We used a machine-learned model to estimate what the named method would give for every value below; these are not calculations or measurements. Some random noise has been added.

With surrogate hybrid DFT (HSE06), the binding energy (positive if they attract) (between neutral defects) for a scandium interstitial neighboring an oxygen interstitial (Scᵢ–Oᵢ) in cubic Sc₂O₃ (Ia-3) is 5.8 eV.
Modelling C at an interstitial site located at the silicon(100)/Ti2Pd3 boundary (remark: an idealized interface) with surrogate DFT (r2SCAN), one finds that the interfacial segregation energy is -2.5 eV.
Within the surrogate hybrid DFT (HSE06) approximation, the binding energy of the complex (isolated defects minus complex) for neutral defects for a defect pair of an arsenic substitutional on silicon and a cobalt substitutional on silicon in zinc-blende Si0.5Ge0.5 (F-43m, alloy with ordered site occupancy) takes the value 1.28 eV.
Using surrogate DFT (r2SCAN), we find that the interfacial dopant segregation energy for an interstitial Na atom sitting between the tungsten film and the germanium(111) surface (remark: an idealized interface) is -0.82 eV.
[surrogate DFT (r2SCAN)] The separation energy per unit area (after relaxation, impurity kept on the side that minimizes the energy) for zirconia(-111) (baddeleyite type) coated with palladium(111), with Cl at a coverage of 0.79 ML at the boundary (remark: not checked against measurements) is 0.4 J/m^2.
With exchange and correlation described by surrogate hybrid DFT (HSE06), the binding energy (positive if they attract) (between neutral defects) for the complex formed by aluminum incorporated on the gallium sublattice and an interstitial vanadium atom in GaN (gallium nitride) is about 1.18 eV.
The surrogate hybrid DFT (HSE06) prediction for the binding energy E$_{b}$ (neutral defects, positive if bound) of the Mo$_{Si}$–Cl$_{Si}$ pair in Si is about 2.1 eV.
For the binding energy E_b for neutral defects (positive if bound) of a vacancy of B next to interstitial Cr in h-BN (P63/mmc), surrogate hybrid DFT (HSE06) yields 8.62 eV.
The table lists the surrogate hybrid DFT (HSE06) binding energy of the complex (positive = bound) for neutral defects for a S interstitial defect paired with a Ru interstitial defect in Si-I as 0.79 eV.
Estimated binding energy E<sub>b</sub> for neutral pair from neutral constituents (energy cost of separating the pair) for an aluminum–magnesium defect pair (Al<sub>Sr</sub>–Mg<sub>Ti</sub>) in tetragonal SrTiO<sub>3</sub> (I4/mcm, #140) (surrogate hybrid DFT (HSE06)): 3.3 eV.
Applied to the tin(100)/MnP-type platinum silicide (210) interface with an amount of N equivalent to 0.33 ML (remark: this method has passed no lab check, and failed one on pairs that react), surrogate r2SCAN+rVV10 gives the interfacial work of separation (both surfaces relaxed, impurity retained by the one that binds it more strongly) as 1.5 J/m^2.
